Estimates for ideal, clean interfaces

| crystal | functional | remark | result |
|---|---|---|---|
| InGaAs2 (001) (P-4m2) [zincblende (100)] grown on SrO2 (001) (I4/mmm) | ML-r2SCAN+rVV10 | - | ideal work of separation (W_sep) 0.6 J m-2 |
| TaSb2 (001) (C2/m) grown on SrCaSi (100) (Pnma) | ML-r2SCAN+rVV10 | this method failed a lab check: work of separation | ideal work of separation (W_sep) 1.8 J m-2 |
| W2C (101) (Pbcn) grown on BaAg5 (10-10) (P6/mmm) | ML-r2SCAN+rVV10 | - | ideal work of separation (W_sep) 2.8 J m-2 |
| Ti3InN (110) (Pm-3m) grown on CoSi (100) (P213) | ML-r2SCAN+rVV10 | - | ideal work of separation (W_sep) 4.1 J m-2 |
| Nb (110) (Im-3m) grown on PdGe (101) (Pnma) | ML-r2SCAN+rVV10 | - | ideal work of separation (W_sep) 3.6 J m-2 |
| Re (10-10) (P63/mmc) grown on RbLaS2 (0001) (R-3m) | ML-r2SCAN+rVV10 | this method failed a lab check: work of separation | ideal work of separation (W_sep) 0.3 J m-2 |
| In6S7 (101) (P21/m) grown on Pr2O2S (0001) (P-3m1) | ML-r2SCAN+rVV10 | - | ideal work of separation (W_sep) 0.6 J m-2 |
| TaSe3 (10-2) (P21/m) grown on CsPbF3 (100) (Pm-3m) | ML-r2SCAN+rVV10 | this method failed a lab check: work of separation | ideal work of separation (W_sep) 0.4 J m-2 |
| Mn2Au (103) (I4/mmm) grown on TmN (100) (Fm-3m) | ML-r2SCAN+rVV10 | this method failed a lab check: work of separation | ideal work of separation (W_sep) 2 J m-2 |
| WTe2 (001) (Pmn21) grown on SrPd5 (11-21) (P6/mmm) | ML-r2SCAN+rVV10 | - | ideal work of separation (W_sep) 1.3 J m-2 |
| CuAu3 (111) (Pm-3m) grown on YSi (010) (Cmcm) | ML-r2SCAN+rVV10 | - | ideal work of separation (W_sep) 2.5 J m-2 |
| LiTl (111) (Pm-3m) grown on Pt3Si (11-1) (C2/m) | ML-r2SCAN+rVV10 | - | ideal work of separation (W_sep) 2.3 J m-2 |
| VN (100) (Fm-3m) grown on Th (111) (Fm-3m) | ML-r2SCAN+rVV10 | - | ideal work of separation (W_sep) 2.5 J m-2 |
| YNiSb (110) (F-43m) grown on Cu2GeSe3 (010) (Cc) | ML-r2SCAN+rVV10 | - | ideal work of separation (W_sep) 1.7 J m-2 |
| NdZn (100) (Pm-3m) grown on Au (110) (Fm-3m) | ML-r2SCAN+rVV10 | - | ideal work of separation (W_sep) 3.1 J m-2 |
| Pm-3m ZrIr3(111) on R-3m PdCoO2(0001) | ML-r2SCAN+rVV10 | - | ideal work of separation (W_sep) 5.4 J m-2 |
| TaIr3 (111) (Pm-3m) grown on Y2BiO2 (001) (I4/mmm) | ML-r2SCAN+rVV10 | - | ideal work of separation (W_sep) 3.3 J m-2 |
| Ce (111)/TaC (110) (rock salt structure) interface | ML-r2SCAN+rVV10 | this method has passed no lab check, and failed one on pairs that react | separation work 4.5 J m-2 |
| Ba (110)/GeO2 (101) (rutile structure) interface | ML-r2SCAN+rVV10 | this method failed a lab check: a work of adhesion's change between two substrates | separation work 2.7 J m-2 |
| Fd-3m ZrW2(111) on Pnma Sr2Si(100) | ML-r2SCAN+rVV10 | this method failed a lab check: work of separation | ideal work of separation (W_sep) 2.1 J m-2 |
| PrH2 (110) (Fm-3m) grown on CuAu (110) (P4/mmm) | ML-r2SCAN+rVV10 | - | ideal work of separation (W_sep) 1.9 J m-2 |
| P213 RhSi(100) on Fm-3m Tl2PtCl6(110) | ML-r2SCAN+rVV10 | this method failed a lab check: work of separation | ideal work of separation (W_sep) 0.6 J m-2 |
| Mo2GaC (0001) (P63/mmc) grown on HfMo2 (111) (Fd-3m) | ML-r2SCAN+rVV10 | - | ideal work of separation (W_sep) 6.3 J m-2 |
| Ba2Nb5O9 (001) (P4/mmm) grown on V3B4 (110) (Immm) | ML-r2SCAN+rVV10 | - | ideal work of separation (W_sep) 1.9 J m-2 |
| Cu3Al (001) (Pmmn) grown on AlB2 (10-11) (P6/mmm) | ML-r2SCAN+rVV10 | - | ideal work of separation (W_sep) 2.6 J m-2 |
| CoSi2 (111) (Fm-3m) grown on Hf5Te4 (110) (I4/m) | ML-r2SCAN+rVV10 | - | ideal work of separation (W_sep) 1.5 J m-2 |
| F-43m GaSb(111)B on I4/mcm TlInTe2(100) | ML-r2SCAN+rVV10 | - | ideal work of separation (W_sep) 0.4 J m-2 |
| Pb (001)/MgO (001) (rock salt structure) interface | ML-r2SCAN+rVV10 | this method failed a lab check: a work of adhesion's change between two substrates | separation work 0.4 J m-2 |
| Fd-3m PrPt2(100) on P21/c Pb2O3(10-1) | ML-r2SCAN+rVV10 | this method failed a lab check: work of separation | ideal work of separation (W_sep) 3.3 J m-2 |
| PtSn (10-10) (P63/mmc) grown on SrMnO3 (100) (Pm-3m) | ML-r2SCAN+rVV10 | this method failed a lab check: work of separation | ideal work of separation (W_sep) 1.8 J m-2 |
| Pm-3n V3Sb(110) on P4/mmm NbIr(101) | ML-r2SCAN+rVV10 | - | ideal work of separation (W_sep) 4.9 J m-2 |
| MgAl2Se4 (0001) (R-3m) grown on TlSbTe2 (0001) (R-3m) | ML-r2SCAN+rVV10 | - | ideal work of separation (W_sep) 0.2 J m-2 |